ML-r2SCAN with hybrid band edges predicts that amorphous Y0.8Ba0.2O1.4 on GaN (remark: a learned potential made the glass; this method failed a lab check) has a CBM of the insulator relative to the semiconductor of 1.42 eV. ML-r2SCAN+rVV10 gives amorphous (SiO2)0.552(PbO)0.343(Y2O3)0.105 (remark: a learned potential made the glass) a ρ of 5.03 g/cm³.